1. Zr3Ni2Pd4 (space group No. 189): ML-r²SCAN interband ε2 (1.5 eV) 21.0
2. RbLa3F10 (space group No. 225): ML-HSE06 refractive index 1.524
3. AsPF16 (space group R3): ML-HSE06 estimated least direct gap 7.31 eV
4. MgNb2N4(130) slab (space group No. 63), from the bulk band edges: ML-HSE06 electron affinity 3.98 eV
5. Sc2Pt2Te (space group No. 127): ML-r²SCAN mean interband ε2 from 800 to 2500 nm 34.0
6. GaOF (space group No. 29): ML-r2SCAN+rVV10 hole density of states mass 7.0 m_e
7. CaAl2Ge28 (space group No. 1): ML-r²SCAN universal anisotropy index 0.35
8. Al3Zn6Ga5Ag7 (space group No. 12): ML-r²SCAN unscreened plasma energy of free electrons 6.34 eV
9. LiBaRuF6 (space group No. 13): ML-r²SCAN magnetisation 0.079 T
10. Si2O3F2 (space group No. 2): ML-r2SCAN + spin-orbit coupling conduction spin splitting coefficient α 0.0000 eV Å
11. SrH2TiS4 (space group No. 23): ML-r2SCAN shifted to the HSE06 gap onset of direct absorption at 1 per μm 2.52 eV
12. NbSi2(11−21)–Mo(110) interface: ML-r2SCAN+rVV10 spacing 1.97 Å
13. Pt2AuAl4 (space group No. 12): ML-r²SCAN resistivity times mean free path 11.8 ×10⁻¹⁶ Ω m²
14. Y3Hf2TaCo12 (space group No. 107): ML-r²SCAN absorption of a small sphere in water (400 to 700 nm) 11.8 μm²/μm³
15. Th4Cr2V2Si6CSe2 (space group No. 139): ML-r²SCAN volume 18.5 Å³ per atom
16. KZr2(PO4)3 (space group R-3c): ML-r2SCAN and HSE06 birefringence 0.027